Predictions of a model fitted to DFT for real and hypothetical materials (not simulated directly)

We ran ML-r2SCAN on amorphous 79.8SiO2–8.4Al2O3–3.9La2O3–7.9MgO (mol%) (remark: a learned potential made the glass) and found that its energy of formation is -3.00 eV per atom.

We ran ML-r2SCAN on amorphous Al52Mg35Si13 oxide (remark: a learned potential made the glass) and found that its energy of formation is -3.02 eV per atom.

When a-Ge-Te-Se (39 at.% Te and 14 at.% Se, balance Ge) is calculated with ML-r2SCAN+D3 (remark: a learned potential made the glass), the energy of formation is 0.01 eV per atom.

When amorphous Ge36Sb9Te55 is calculated with ML-r2SCAN+D3 (remark: a learned potential made the glass), the energy of formation is 0.04 eV per atom.

We ran ML-r2SCAN on amorphous Si64Mg18Sc18 oxide (remark: a learned potential made the glass) and found that its energy of formation is -3.04 eV per atom.

When a-AlLaON (24.5 at.% Al, 17.8 at.% La, 46.2 at.% O and 11.5 at.% N) is calculated with ML-r2SCAN (remark: a learned potential made the glass), the energy of formation is -2.90 eV per atom.

We ran ML-r2SCAN on amorphous Si67Y33 oxide (remark: a learned potential made the glass) and found that its energy of formation is -3.20 eV per atom.

We ran ML-r2SCAN+D3 on amorphous Ge36S52Se12 (remark: a learned potential made the glass) and found that its energy of formation is -0.25 eV per atom.

We ran ML-r2SCAN+D3 on a-S-Ga-Ge (34 at.% Ga and 14 at.% Ge, balance S) (remark: a learned potential made the glass) and found that its energy of formation is -0.53 eV per atom.

When amorphous Mg54Si26Al14Y6 oxide is calculated with ML-r2SCAN (remark: a learned potential made the glass), the energy of formation is -3.01 eV per atom.

We ran ML-r2SCAN on a-SiLaTaON (22.2 at.% Si, 14 at.% La, 2.7 at.% Ta, 38.4 at.% O and 22.6 at.% N) (remark: a learned potential made the glass) and found that its energy of formation is -2.50 eV per atom.

We ran ML-r2SCAN+D3 on a-Te-Sb-As (15 at.% Sb and 13 at.% As, balance Te) (remark: a learned potential made the glass) and found that its energy of formation is 0.07 eV per atom.